Rough figures, taken from calculations and perturbed at random

crystal & system & theory & binding energy in the neutral charge state [eV] \\
\hline
Hf0.5Zr0.5O2 in hafnia's polar orthorhombic form, with Hf and Zr in alternate (001) planes & La_Hf-Y_Zr complex & approximate HSE06 & 0.9 \\